Machine-learning estimates, not calculations

* TaSi₂ (10-11)/SnSe (100) [Pnma] interface: ML-estimated r²SCAN+rVV10 (remark: this method failed a lab check: work of separation) ideal work of separation (W_sep) 1.14 J/m²